Machine-learning estimates, not calculations

{"formula": "cubic TaC(100)/cubic LaZn(100)", "xc": "surrogate r²SCAN+rVV10", "ideal work of separation [J/m^2]": 2.12}
{"formula": "half-Heusler YNiSb(100)/antiperovskite Na3OCl(100)", "xc": "surrogate r²SCAN+rVV10", "ideal work of separation [J/m^2]": 1.53}
{"formula": "Im-3m Li(111) on P-3m1 HfSe2(0001)", "xc": "surrogate r²SCAN+rVV10", "remark": "this method failed a lab check: work of separation", "ideal work of separation [J/m^2]": 1.26}
{"formula": "orthorhombic Ir2Si(001)/hexagonal Tm(0001)", "xc": "surrogate r²SCAN+rVV10", "ideal work of separation [J/m^2]": 4.73}